Estimates, from a fitted model

compound | ML-estimated elastic constant C44 [GPa]
TbCr | 22.1
Ba2NBr | 18.3
H2O0.95S0.05 | 7.9
Nb0.4Ta0.6 (Fd-3m) | 55
In0.9Ga0.1Sb (F-43m) | 30.9
KGdZnP2 | 23.4
LuGe3 | 51
NaSc2GaTe5 | 14.8
LiBrO3 | 18.0
GaAsSe4 (P3_121) | 20.5
Sc3Sb7 | 29.0
Ni0.93Cr0.07 | 138
F2 | 1.66
Ru3Ge | 107
CoMg2F6 | 55
CaYO3 | 55
Ru0.8Pd0.2S2 | 83
Cu2.8992Ni0.05Al0.9088Be0.142 | 77
Lu0.2Er0.8VO4 | 48.6
MnSn (P213) | 41.2
Se0.8Te0.2F6 | 4.04
Sb2Se0.03Te2.97 | 24.9
Zn2Ge | 39.9
Zn3RuBr9 | 7.6
Ag0.99Mn0.01 (Fm-3m) | 48.0
Cd6InAsP4 | 25.5
Tb2Lu3Sn11Pt2 | 37.1
MgCd2 | 17.5
NbSe | 110
Au4Pd | 48.6
Ge3Cl5 | 8.7
Re0.76Mo0.24 | 123